Q: What does ML-r²SCAN give for Nb-doped Ru at 700 K?
A: The grain boundary segregation free energy is -0.32 eV.